formula, method, remark, hole barrier from the film into the substrate [eV]
Sr2Si (001)/ScAlN2 (010) [wurtzite (10-10)], ML-r2SCAN+rVV10 with HSE06 band edges, -, 2.17
AgCl (100)/MgBr2 (0001), ML-r2SCAN+rVV10 with HSE06 band edges, -, 2.16
CaS (100)/Ca3SnO (100), ML-r2SCAN+rVV10 with HSE06 band edges, -, -3.77
"SrMg2Sb2 (0001)/CdCN2 (01-12), coincidence cell 2", ML-r2SCAN+rVV10 with HSE06 band edges, -, 1.77
Sr3P4 (100)/Cs2Se3 (010), ML-r2SCAN+rVV10 with HSE06 band edges, -, 0.68
Cs2SnCl6 (111)/KO (110), ML-r2SCAN+rVV10 with HSE06 band edges, -, -2.85
"KBr (100)/InAs (110), coincidence cell 2", ML-r2SCAN+rVV10 with HSE06 band edges, -, -2.38
PbTe (110)/MgSe (100), ML-r2SCAN+rVV10 with HSE06 band edges, -, 0.72
NdScO3 (101)/YNiBi (110), ML-r2SCAN+rVV10 with HSE06 band edges, 4f levels left out, -4.03
P4/nmm ThOSe(001) on P4/nmm Bi2OS2(001), ML-r2SCAN+rVV10 with HSE06 band edges, -, -0.40
ThSe2 (100)/LiNbO2 (0001), ML-r2SCAN+rVV10 with HSE06 band edges, -, -1.31
ThCu2P2 (0001)/BaSnO3 (100), ML-r2SCAN+rVV10 with HSE06 band edges, -, 2.29
"SiGe (110)/GaP (110), coincidence cell 2", ML-r2SCAN+rVV10 with HSE06 band edges, -, 0.81
Bi2O2S (021)/Ca2Ge (001), ML-r2SCAN+rVV10 with HSE06 band edges, -, -2.05
Pmn21 Ag3AsS4(010) on Cmcm Sr3Sn2O7(100), ML-r2SCAN+rVV10 with HSE06 band edges, -, 0.90
InGaP2 (001) [zincblende (100)]/Ba2Bi2O5 (100), ML-r2SCAN+rVV10 with HSE06 band edges, -, 1.59
"ZnFe2O4 (100)/cubic CuI (100), coincidence cell 2", ML-r2SCAN+rVV10 with HSE06 band edges, -, -1.53
RbYS2 (0001)/WSe2 (0001), ML-r2SCAN+rVV10 with HSE06 band edges, -, 0.81
RbAlF4 (100)/NaLuS2 (0001), ML-r2SCAN+rVV10 with HSE06 band edges, -, -5.14
Dy2O3 (110)/Ca3PN (110), ML-r2SCAN+rVV10 with HSE06 band edges, 4f levels left out, -3.84
Gd3Ga5O12 (110)/SrN6 (113), ML-r2SCAN+rVV10 with HSE06 band edges, 4f levels left out, -0.55
K2Pt (111)/cubic CdS (111)A, ML-r2SCAN+rVV10 with HSE06 band edges, -, 0.77
YNiBi (110)/ZnSb (100), ML-r2SCAN+rVV10 with HSE06 band edges, -, 0.27
"SrN2O6 (111)/Te (10-10), coincidence cell 2", ML-r2SCAN+rVV10 with HSE06 band edges, -, -4.89
AgLaOS (001)/zinc-blende BN (100), ML-r2SCAN+rVV10 with HSE06 band edges, -, 0.35
Li2Te (110)/Rb2SnCl6 (100), ML-r2SCAN+rVV10 with HSE06 band edges, -, 2.87
InGaP2 (100) [zincblende (110)]/ZnTe (110), ML-r2SCAN+rVV10 with HSE06 band edges, -, -0.11
"rhombohedral LaAlO3 (01-12)/SiGe (110), coincidence cell 2", ML-r2SCAN+rVV10 with HSE06 band edges, -, -3.25
SrS (100)/CoCr2O4 (110), ML-r2SCAN+rVV10 with HSE06 band edges, -, 0.33
LiCl (100)/monoclinic HfO2 (11-1), ML-r2SCAN+rVV10 with HSE06 band edges, -, -0.36
"Fm-3m CaF2(110) on Fm-3m Mg2Sn(110), fit 2", ML-r2SCAN+rVV10 with HSE06 band edges, -, -7.20
C2/c SrGa4O7(100) on Fd-3m Si(110), ML-r2SCAN+rVV10 with HSE06 band edges, -, -2.85